Machine-learning estimates, not calculations

formula  symmetry  system  theory  association energy (isolated defects minus complex) for K_i⁺¹ + N_i⁺¹ -> (K_i–N_i)⁺² [eV]
HfZrO4 (HZO)  Pc  complex of an interstitial potassium atom and an interstitial nitrogen atom, ordered alloy  ML-HSE06  0.11